Estimates, from a fitted model

Columns: ML-estimated bandgap [electronvolts]; ML-estimated room-temperature thermal conductivity [W/mK]; ML-estimated enthalpy of formation [eV/atom]
TiCu3NaTe4: 1.30 1.5 -0.51
Li0.95Zn0.05Hf1.9Ga0.1N3: 2.52 5.3 -1.6
TmLiSe2 (space group R-3m, no. 166): 2.85 2.4 -1.9
Al1.96Co0.04O3: 5.79 18 -3.4
Al3GaP4: 2.45 27 -0.72
Al2MgSe4 (space group I-4, no. 82): 3.81 2.2 -1.2
Zn0.4In0.6P0.7S0.3: 1.81 7.4 -0.54
Nb2Rb16N8O: 1.43 0.8 -0.44
Cd0.8Mg0.2Te: 1.84 1.9 -0.60
LaTiO2.28N0.66 (space group Imma, no. 74): 2.29 3.3 -3.2
TlH2B3S (space group P-1, no. 2): 2.95 1.8 -0.15
Al0.0048Si0.068Sn0.0112Ge0.916: 0.71 9 -0.01
Cd0.99Bi0.01O: 2.47 6.8 -1.3
Ba0.05Ca0.95N2: 1.34 4.8 -0.55
ZnAl0.5Ga1.5O4: 4.91 8 -2.4
CaZn1.2Cd0.8P2: 1.76 3.5 -0.76